Calculated results with some random noise added

approximate HSE06 run on α-quartz SiO2, Sn at a site normally held by Si and a single S atom replacing O side by side (remark: the host may rearrange around S_O–Sn_Si(-1)) finished: energy of the 0/-1 transition below the conduction band bottom = 1.51 eV
approximate HSE06 run on zinc-blende ZnTe, complex of phosphorus at a tellurium site and a vacant zinc site (remark: P_Te–v_Zn can rearrange into a lower defect) finished: -1/-2 level below the conduction band minimum = 1.55 eV
approximate HSE06 run on α-Al2O3, Ca on the Al sublattice as a nearest neighbour of substitutional N on the O site (remark: Ca_Al–N_O(+4) can rearrange into a lower defect; Ca_Al–N_O(+4) may not be converged; the host may rearrange around Ca_Al–N_O(+2); the host may rearrange around Ca_Al–N_O(+4)) finished: charge transition level (+4/+2) below the conduction band minimum = 7.95 eV
approximate HSE06 run on m-HfO2, nearest-neighbor pair of a F interstitial and Y at a Hf site (remark: the host may rearrange around Y_Hf–F_i(-1); Y_Hf–F_i can rearrange into a lower defect) finished: -1/-2 thermodynamic level below the CBM = 3.84 eV